# Predictions of a model fitted to DFT for possibly hypothetical materials

[ML-r2SCAN] hexagonal Ho₃Ga₆Au₇ [P-6m2]: absorptive part of the interband relative permittivity at 0.75 eV = 56
[ML-HSE06] hexagonal Ba₃Sr₃Sb₄As₂ [P-62m]: estimated electronic band gap Eg with SOC included = 0.40 eV
[ML-DD-r2SCANH with spin-orbit coupling] rhombohedral CaGa₂Te₂S₂ [R-3m]: DD-r²SCANH Eg(min. direct) − Eg(fundamental) = 0.170 eV
[ML-r2SCAN] monoclinic HgSe₂S₄ [C2]: electron DOS effective mass = 1.15 mₑ
[ML-r2SCAN] ZnInGaSn [F-43m]: stiffness coefficient c44 = 7.6 GPa
[ML-r2SCAN shifted to the HSE06 gap] monoclinic TlK(OH)Br [P2₁/m]: limiting efficiency of a 0.5-micrometre-thick solar cell based on the direct absorption spectrum = 0.4 %
[ML-r2SCAN] monoclinic Hf₂Al₂C₃ [C2/m]: lowest of the three principal unscreened plasma energies = 1.63 eV
[ML-r2SCAN, against HSE06's band edges] rhombohedral ScInO₃ [R3c], H interstitial (Hᵢ): deepest defect level measured from the nearest band edge = 0.471 eV